| compound | space group | theory | Debye characteristic temperature from the first moment of the phonon spectrum [K] |
|---|---|---|---|
| SrCoTaO6 | P312 | ML-r2SCAN+U | 693 |
| Cd3BeSe4 | P-43m | ML-r2SCAN+rVV10 | 318 |
| SrSc3(BS3)4 | R32 | ML-DFT (r2SCAN) | 578 |
| MnCd4O5 | I-4 | ML-DFT (r2SCAN) | 503 |
| Sr6SiF12 | R-3 | ML-DFT (r2SCAN) | 413 |
| CsLuS2 | R-3m | ML-r2SCAN+rVV10 | 297 |
| Ba18In7Bi3As | Cmmm | ML-DFT (r2SCAN) | 130 |
| AlGe4 | P3121 | ML-DFT (r2SCAN) | 348 |
| Zr5Ga3B | P63/mcm | ML-DFT (r2SCAN) | 365 |
| tetralithium orthosilicate | Cc | ML-r2SCAN+rVV10 | 900 |
| Rb4PbI6 | R-3c | ML-r2SCAN+rVV10 | 125 |
| Zn5In2S8 | C2 | ML-DFT (r2SCAN) | 394 |
| K3Li3Sc2F12 | Ia-3d | ML-DFT (r2SCAN) | 527 |
| La2MoO6 | C2/c | ML-DFT (r2SCAN) | 635 |
| Y2Ti2O5Se2 | I4/mmm | ML-r2SCAN+rVV10 | 573 |
| CoGa2O6 | C2/m | ML-r2SCAN+U+rVV10 | 789 |
| Na4CdP2 | R-3m | ML-r2SCAN+rVV10 | 307 |
| Mg2BeO3 | P-6m2 | ML-r2SCAN+rVV10 | 900 |
| Ba3LuInS6 | R-3c | ML-r2SCAN+rVV10 | 309 |
| GdYPt2O7 | C2/m | ML-DFT (r2SCAN) | 701 |
| TlCrPo2 | R-3m | ML-r2SCAN+rVV10 | 181 |
| NaAuSe3 | C2/c | ML-r2SCAN+rVV10 | 240 |
| SrMg2CuF8 | P-1 | ML-DFT (r2SCAN) | 531 |
| NaCrSeF2 | P4/mmm | ML-DFT (r2SCAN) | 431 |